Estimates for ideal, clean interfaces

| Compound | Theory | Remark | Work of separation [J/m²] |
|---|---|---|---|
| AgBr(110) on top of Ba3P4(010) | ML-r2SCAN+rVV10 | - | 1.13 |
| Pm-3m ErMg(100) on I41/a CaZnF4(001) | ML-r2SCAN+rVV10 | this method failed a lab check: work of separation | 2.85 |
| PtGe2(010) on top of Hf3AlN(010) | ML-r2SCAN+rVV10 | - | 3.55 |
| BaAg5(11-21) on top of LaNi2(100) | ML-r2SCAN+rVV10 | - | 2.29 |
| Si-terminated Mo5Si3(110)–La(001) interface | ML-r2SCAN+rVV10 | this method has passed no lab check, and failed one on pairs that react | 2.72 |
| Pnma Pt2Ge3(100) on Pm-3m Ti3AlN(110) | ML-r2SCAN+rVV10 | - | 4.63 |
| ScPt3(111) on top of Pd2Ge(11-21) | ML-r2SCAN+rVV10 | - | 3.24 |
| CoSn2(101) on top of NdAlO3(11-20) | ML-r2SCAN+rVV10 | this method failed a lab check: work of separation | 0.73 |